# ML estimates for real and hypothetical materials (not simulated directly)

ML-r2SCAN, quasi-harmonic to first order run on BaV3O8 [P21/m] finished: r²SCAN orientation-averaged coefficient of linear thermal expansion at 300 K = 9.5 ppm/°C
ML-r2SCAN, quasi-harmonic to first order run on Ho₄Ti₃P₆Au₂₂ [P1̄, No. 2] finished: r²SCAN orientation-averaged coefficient of linear thermal expansion at 300 K = 14.1 ppm/°C
ML-r2SCAN, quasi-harmonic to first order run on Co₇Ga [Im3̄m, No. 229] finished: r²SCAN orientation-averaged coefficient of linear thermal expansion at 300 K = 11.3 ppm/°C
ML-r2SCAN, quasi-harmonic to first order run on MnP-type CoP finished: r²SCAN orientation-averaged coefficient of linear thermal expansion at 300 K = 9.6 ppm/°C
ML-r2SCAN+U run on Na₁₂Fe₈W₇O₃₃ [Pm, No. 6] finished: average linear thermal expansivity at T = 300 K = 11.2 ppm/°C
ML-r2SCAN, quasi-harmonic to first order run on BaCuRuPtO₆ [C2, No. 5] finished: r²SCAN orientation-averaged coefficient of linear thermal expansion at 300 K = 6.5 ppm/°C
ML-r2SCAN meta-GGA run on Ba(S₂)₃ [C2/c, No. 15] finished: average linear thermal expansivity at T = 300 K = 26.5 ppm/°C
ML-r2SCAN meta-GGA run on Sr₂GaSi₃ [Pmm2, No. 25] finished: average linear thermal expansivity at T = 300 K = 16.0 ppm/°C
ML-r2SCAN, quasi-harmonic to first order run on Cu₂Si [P6̄2m, No. 189] finished: r²SCAN orientation-averaged coefficient of linear thermal expansion at 300 K = 18.8 ppm/°C
ML-r2SCAN meta-GGA run on NaSr2BiO [P4/mmm] finished: average linear thermal expansivity at T = 300 K = 18.0 ppm/°C
ML-r2SCAN meta-GGA run on TeSi [Pnma, No. 62] finished: average linear thermal expansivity at T = 300 K = 16.0 ppm/°C
ML-r2SCAN, quasi-harmonic to first order run on TaCu₃ [Pm3̄m, No. 221] finished: r²SCAN orientation-averaged coefficient of linear thermal expansion at 300 K = 10.8 ppm/°C
ML-r2SCAN, quasi-harmonic to first order run on Ba₄AuGa [P4/mmm, No. 123] finished: r²SCAN orientation-averaged coefficient of linear thermal expansion at 300 K = 18.8 ppm/°C
ML-r2SCAN, quasi-harmonic to first order run on Hf5Mg3Mn3Nb5Fe2Ru2 [P3] finished: r²SCAN orientation-averaged coefficient of linear thermal expansion at 300 K = 8.1 ppm/°C
ML-r2SCAN, quasi-harmonic to first order run on LaCuZn [C2/m, No. 12] finished: r²SCAN orientation-averaged coefficient of linear thermal expansion at 300 K = 14.9 ppm/°C
ML-r2SCAN meta-GGA run on Y₃Al₅O₁₂ [Ia3̄d, No. 230] finished: average linear thermal expansivity at T = 300 K = 6.5 ppm/°C